Estimates for ideal, clean interfaces

crystal	method	remark	W_sep [J m⁻²]
P6/mmm ThNi2(10-10) on P-6m2 NbN(10-10)	surrogate r²SCAN+rVV10	-	3.24
rhombohedral diyttrium carbide (101̄4)/A15 Nb₃Au(110) stack	surrogate r²SCAN+rVV10	-	2.86
rhombohedral nickel(II) sulfide (022̄1)/monoclinic tantalum diarsenide (201̄) stack	surrogate r²SCAN+rVV10	-	1.21
orthorhombic strontium bismuth tantalate (100)/PbFCl-type neodymium oxychloride (001) stack	surrogate r²SCAN+rVV10	-	0.91
cubic HfRu(110)/cubic LaRh₂(110) stack	surrogate r²SCAN+rVV10	-	3.76
bcc molybdenum(100)/fcc aluminum(100) stack	surrogate r²SCAN+rVV10	-	4.64
rhombohedral nickel carbide (101̄4)/orthorhombic Nb₅B₆(010) stack	surrogate r²SCAN+rVV10	-	5.05
CrB-type nickel monoboride (010)/tetragonal rubidium azide (001) stack	surrogate r²SCAN+rVV10	this method failed a lab check: work of separation	0.5
I4/mmm WSi2(001) on F-43m ErAuSn(110)	surrogate r²SCAN+rVV10	this method failed a lab check: work of separation	2.68
tetragonal molybdenum dioxide (100)/orthorhombic LaRh(111) stack	surrogate r²SCAN+rVV10	-	1.89
α-Pa(110)/tetragonal Zr₃Si(100) stack	surrogate r²SCAN+rVV10	-	3.4
tetragonal MnPd(110)/rhombohedral Pt₂Te₃(0001) stack	surrogate r²SCAN+rVV10	-	1.4
tetragonal Cu₂ZnSiTe₄(110)/orthorhombic barium metaplumbate (001) stack	surrogate r²SCAN+rVV10	-	1.17
bcc niobium(110)/trigonal SrMg₂Sb₂(101̄1) stack	surrogate r²SCAN+rVV10	this method failed a lab check: work of separation	1.47
cubic yttrium dihydride (111)/orthorhombic Fe₃Al₂Si₄(001) stack	surrogate r²SCAN+rVV10	-	2.31
cubic scandium trialuminide (100)/defect chalcopyrite zinc indium selenide (001) stack	surrogate r²SCAN+rVV10	this method failed a lab check: work of separation	1.49
cubic lanthanum antimonide (100)/marcasite-type nickel diantimonide (101) stack	surrogate r²SCAN+rVV10	-	1.24
L21 Co₂FeAl(110)/cubic LaPt₂(100) stack	surrogate r²SCAN+rVV10	-	3.18
Fm-3m Au(100) on Fm-3m HgF2(111)	surrogate r²SCAN+rVV10	this method failed a lab check: work of separation	0.9
P4/nmm LaOCl(001) on F-43m ZnTe(100)	surrogate r²SCAN+rVV10	-	0.54
wurtzite-stannite Cu₂MgSiSe₄(110)/orthorhombic Ag₃PSe₄(110) stack	surrogate r²SCAN+rVV10	-	0.65
P21/m HfS3(001) on Pm-3m Na3OCl(110)	surrogate r²SCAN+rVV10	-	0.39
hafnium(0001) coating on V-terminated trivanadium silicide (111)	surrogate r²SCAN+rVV10	this method has passed no lab check, and failed one on pairs that react	4.14
cubic HfRu(110)/CsCl-type TmTl(111) stack	surrogate r²SCAN+rVV10	-	2.81